Machine-learning estimates, not calculations

wurtzite GaN [P63mc], Sr on Ga's site next to interstitial F | ML-predicted HSE06 (remark: shallow levels aren't counted) | charge-state transition level (0/-1) referenced to the VBM 1.05 eV
monoclinic HfO2 [P21/c], Cu on Hf's site next to Sn on Hf's site | ML-predicted HSE06 (remark: shallow levels aren't counted) | charge-state transition level (-1/-2) referenced to the VBM 2.02 eV
cubic In₂O₃, Fe_In-C_O | surrogate HSE06 | association energy (C_O⁺² + Fe_In⁻¹ ⇌ (C_O–Fe_In)⁺¹, positive if bound) 1.91 eV
4H-SiC [P63mc], interstitial F next to interstitial Si | ML-estimated HSE06 (remark: shallow levels aren't counted) | charge-state transition level (0/-1) referenced to the VBM 2.73 eV
ordered zinc-blende SiGe, diffusion of interstitial vanadium, +1 charge state | ML-HSE06 | migration barrier 1.14 eV
rutile GeO₂ [P4₂/mnm], Liᵢ-Kᵢ | surrogate HSE06 (remark: shallow levels aren't counted) | charge-state transition level (+2/0) referenced to the VBM 3.73 eV
2H-MoS₂ [P6₃/mmc], V_Mo-Nb_Mo | ML-estimated HSE06 (remark: shallow levels aren't counted) | charge-state transition level (0/-1) referenced to the VBM 0.13 eV
monoclinic ZrO2 [P21/c], Ga on Zr's site next to W on Zr's site | ML-estimated HSE06 | association energy (Ga_Zr⁻¹ + W_Zr⁰ ⇌ (Ga_Zr–W_Zr)⁻¹, positive if bound) 0.15 eV
corundum (Al₂O₃), Ti_Al-As_Al | ML-HSE06 | association energy (As_Al⁺¹ + Ti_Al⁺¹ ⇌ (As_Al–Ti_Al)⁺², positive if bound) -0.14 eV
sinoite (Si₂N₂O), Hᵢ-Te_O | estimated HSE06 | association energy (Te_O⁰ + Hᵢ⁺¹ ⇌ (Te_O–Hᵢ)⁺¹, positive if bound) 0.72 eV
beta-Ga2O3 [C2/m], Cd on Ga's site next to Lu on Ga's site | estimated HSE06 | association energy (Cd_Ga⁰ + Lu_Ga⁰ ⇌ (Cd_Ga–Lu_Ga)⁰, positive if bound) 0.07 eV
cubic BAs, Nᵢ-Mo_B | estimated HSE06 (remark: shallow levels aren't counted) | charge-state transition level (0/-1) under the CBM 0.11 eV
Co [P63/mmc], As migration by the vacancy mechanism, hcp, on Co's site, paired with a vacancy of Co | estimated r²SCAN | migration barrier 0.79 eV
ZnO, diffusion of interstitial iron, +1 charge state | ML-r²SCAN | migration barrier 0.49 eV
cubic Y₂O₃ [Ia3̄], Oᵢ-Cl_O | estimated HSE06 | association energy (Cl_O⁺² + Oᵢ⁺² ⇌ (Cl_O–Oᵢ)⁺⁴, positive if bound) 0.27 eV
monoclinic HfZrO₄ [Pc], Naᵢ-As_Hf, an ordered alloy | estimated HSE06 (remark: shallow levels aren't counted) | charge-state transition level (0/-2) under the CBM 1.05 eV
bulk 2H-WS₂, diffusion of interstitial phosphorus, -1 charge state | surrogate r²SCAN | migration barrier 1.14 eV
ZnTe, Ti_Zn-P_Te | ML-estimated HSE06 | association energy (P_Te⁻¹ + Ti_Zn⁺² ⇌ (P_Te–Ti_Zn)⁺¹, positive if bound) 0.85 eV
CdTe [F-43m], Co migration by the interstitial mechanism, zinc-blende, charge +3 | ML-estimated HSE06 | migration barrier 0.85 eV
Ge, Te_Ge-As_Ge | estimated HSE06 | association energy (As_Ge⁺¹ + Te_Ge⁺² ⇌ (As_Ge–Te_Ge)⁺³, positive if bound) -0.86 eV
zircon-type HfSiO₄, C_O-Be_Hf | ML-HSE06 (remark: shallow levels aren't counted) | charge-state transition level (-3/-4) referenced to the VBM 4.87 eV
InP, Clᵢ-Cd_In | ML-HSE06 (remark: shallow levels aren't counted) | charge-state transition level (0/-2) referenced to the VBM 1.23 eV
Si, Niᵢ-Nᵢ | estimated HSE06 (remark: shallow levels aren't counted) | charge-state transition level (+1/0) referenced to the VBM 0.5 eV
beta-Si3N4 [P63/m], vacancy of N next to a vacancy of N | surrogate HSE06 (remark: shallow levels aren't counted) | charge-state transition level (+4/+2) referenced to the VBM 0.15 eV
GaP, Be_Ga-Al_Ga | ML-predicted HSE06 | association energy (neutral pair from neutral constituents, positive if bound) 0.01 eV
MgO, diffusion of interstitial chlorine, +1 charge state | ML-predicted HSE06 | migration barrier 1.57 eV
bixbyite Sc₂O₃, diffusion of interstitial germanium, neutral | estimated r²SCAN | migration barrier 1.07 eV
cubic BN [F4̄3m], V_B-Mg_B | ML-HSE06 | association energy (Mg_B⁻¹ + V_B⁻³ ⇌ (Mg_B–V_B)⁻⁴, positive if bound) -1.15 eV